Machine-learned estimates follow: all values approximate what the named method would give, and none is a calculation or measurement. Some random noise has been added.

We consider Cu at an interstitial site at the Fe/Ge(110) interface (remark: an idealized interface), for which the estimated r2SCAN interfacial segregation energy (energy at the preferred interface site, taking the semiconductor interior as zero) is -1.6 eV.
Note that the estimated r2SCAN segregation energy for the Sc interstitial placed at the Rh2Si (Co2Si type)-on-Si(110) interface (remark: an idealized interface) is about -3.30 eV.
Based on estimated r2SCAN, the energy of segregation (dopant at the optimal interface site minus dopant in the semiconductor) for Pt on Si(110) with the Bi_Si substitutional defect at the interface (remark: an idealized interface) is estimated at -1.97 eV.
The bulk-to-interface transfer energy (dopant energy at the best interface site minus that in the semiconductor) obtained with estimated r2SCAN for a substitutional B atom at the Si3Ge(001) face beneath a layer of amorphous Ga2O3 (remark: an idealized interface; a learned potential made the glass) is -0.5 eV.
For a system consisting of Sn on a host lattice site at the interface between ZrGa and Si(110) (remark: an idealized interface), the estimated r2SCAN dopant segregation energy (positive if the dopant prefers the semiconductor interior to every interface site) is -0.11 eV.
The estimated r2SCAN functional places the segregation energy for Ag at an interstitial site at the interface of amorphous Al2Si2O7 on Ge(001) (remark: an idealized interface; a learned potential made the glass) at about -1.97 eV.
System: the Zr2Si (relaxed from COD 2310931)/Si(111) heterointerface hosting an interstitial H atom (remark: an idealized interface); functional: estimated r2SCAN; segregation energy (final minus initial energy as the dopant leaves the semiconductor interior for the best interface site): -1.5 eV.
Here the segregation energy (final minus initial energy as the dopant leaves the semiconductor interior for the best interface site) for one Li atom in an interstitial position at the interface of PtGe on Si(111) (remark: an idealized interface) is given by estimated r2SCAN as -0.7 eV.
Our estimated r2SCAN estimate of the bulk-to-interface transfer energy (dopant energy at the best interface site minus that in the semiconductor) for P substituting for Si at the boundary between Si(111) and a film of ScRu (relaxed from COD 1523180) (remark: an idealized interface) is -1.0 eV.
The estimated r2SCAN number for the segregation energy (energy change on moving the dopant from inside the semiconductor to its most stable interface site) of the ZrW2 (relaxed from COD 1540828)/Si(111) interface with substitutional Sb on the Si site (remark: an idealized interface) is -0.39 eV.
Note on the Bi-on-Ge substitution at the buried interface of Au (fcc)-covered Ge(001) (remark: an idealized interface): bulk-to-interface transfer energy (dopant energy at the best interface site minus that in the semiconductor) with estimated r2SCAN is -1.32 eV.
When Se on a host lattice site at the buried interface of Sc3Si5-covered SiGe(110) (remark: an idealized interface) is treated with estimated r2SCAN, the dopant segregation energy is -3.7 eV.
The estimated r2SCAN interface segregation energy for one Te atom in place of a host Si atom at the interface between NiZn and Si(001) (remark: an idealized interface) is -1.3 eV.
We report the estimated r2SCAN bulk-to-interface transfer energy (dopant energy at the best interface site minus that in the semiconductor) for the Ga_Ge substitutional defect at the interface of V3Ir on Ge(001) (remark: an idealized interface) as about -0.8 eV.
Entry for an interstitial O atom where Hf3Ge2 meets Si(001) (remark: an idealized interface): estimated r2SCAN dopant segregation energy = -1.4 eV.
[estimated r2SCAN] The segregation energy (final minus initial energy as the dopant leaves the semiconductor interior for the best interface site) for one Zn atom in an interstitial position at an interface site in the CoSi/Ge(111) stack (remark: an idealized interface) is -1.73 eV.
Applied to the amorphous Hf2La2O7/Si(001) interface with one W atom in an interstitial position (remark: an idealized interface; a learned potential made the glass), estimated r2SCAN gives the interface segregation energy (referenced to the dopant inside the semiconductor, negative if the best interface site attracts it) as 0.5 eV.
Checked the estimated r2SCAN solute segregation energy (energy with the dopant at its preferred interface site less that with it in the semiconductor) for interstitial Pd at the interface between ZrGe2 (C49) and SiGe(001) (remark: an idealized interface) and got -1.58 eV.
